Estimates, from a fitted model

# ML-estimated energy gap [eV]; ML-estimated heat of formation [eV/atom]
Al2TbNdO6 6.3 -3.7
Mn0.9Fe0.1InGaTe4 1.4 -0.43
Ni0.9Zn0.1S 0.73 -0.52
Ce4Ge2S3O7 2.7 -2.9
La2Ba3Si3O8 3.7 -3.1
LaRh0.97Y0.03O3 1.3 -2.5
H6BiCN3Cl4 3.3 -0.47
Cs3Sc0.91Sb1.09I9 1.8 -1.2
WS0.9Se1.1 1.8 -0.76
Sr0.7Ba0.3Cu2Ge2O7 2.6 -1.9
Ca3Ga6Fe2Te2S12 1.8 -1.2
Rb1.96Cs0.04LiGaF6 9.1 -3.1
V2MnBa2O8 2.1 -2.8
SSb 1.3 -0.27
Sb0.5As0.5F3 5.1 -2.2
Ta2KB3Se10 1.6 -0.63
YRbO2 5.6 -3.0
MgBa4Rb2Ge3Se12 2.3 -1.4
InRbBr4 3.8 -1.4
ZnCu0.5Ag1.5GeS4 2.3 -0.50
Al0.55Mn0.45N 2.5 -1.1
SrSm2ZnO5 4.5 -3.2
Na2In3Te6Ag 1.2 -0.56
Mn2ZnSiAs4 1.0 -0.27